InAlP (In content 37.5%)–Al0.75Ga0.25As0.9375P0.0625 heterointerface, strained to GaAs (001) / ML-HSE06 + SOC (remark: this method failed a lab check) / hole barrier from the first layer into the second: -0.37 eV
Si0.3125Ge0.6875/Si0.5625Ge0.4375 on Si0.21875Ge0.78125(001) / ML-HSE06 + SOC (remark: this method failed a lab check) / hole barrier from the first layer into the second: 0.14 eV
Al0.1875Ga0.8125As0.6875Sb0.3125–ZnMgSe (Zn content 18.75%) heterointerface, strained to Zn0.625Mg0.375Se (001) / ML-HSE06 + SOC (remark: this method failed a lab check) / hole barrier from the first layer into the second: 1.96 eV
SiGe (Ge content 43.75%)–Al0.1875Ga0.8125As0.75P0.25 heterointerface, strained to Si0.5Ge0.5 (001) / ML-HSE06 + SOC (remark: this method failed a lab check) / hole barrier from the first layer into the second: 0.23 eV
In0.625Al0.25Ga0.125P–AlAs heterointerface, strained to AlAs0.875Sb0.125 (110) / ML-HSE06 + SOC (remark: this method failed a lab check) / hole barrier from the first layer into the second: -0.07 eV
ZnCdS (Zn content 37.5%)–AlGaSb (Al content 31.25%) heterointerface, strained to GaAs (001) / ML-HSE06 + SOC (remark: this method failed a lab check) / hole barrier from the first layer into the second: -2.34 eV
InAlAs (In content 81.25%)–In0.4375Al0.0625Ga0.5P heterointerface, strained to GaAs (001) / ML-HSE06 + SOC (remark: this method failed a lab check) / hole barrier from the first layer into the second: 0.68 eV
Al0.25Ga0.75As0.25P0.75–Al0.125Ga0.875As0.5P0.5 heterointerface, strained to GaAs (110) / ML-HSE06 + SOC (remark: this method failed a lab check) / hole barrier from the first layer into the second: -0.14 eV